Estimates for ideal, clean interfaces

estimated r²SCAN+rVV10 gives Mg(0001) on YSi(111) (CrB structure) (remark: this method has passed no lab check, and failed one on pairs that react) a work of separation of 1.35 J/m². estimated r²SCAN+rVV10 gives trigonal BaMg₂P₂(101̄1) deposited on rhombohedral CdCN₂(011̄2) a work of separation of 0.75 J/m².